Compound; Space group; Theory; Predicted Eg [eV]
orthorhombic HgCsFrS₂; Cmmm; ML-HSE06 hybrid DFT; 3.20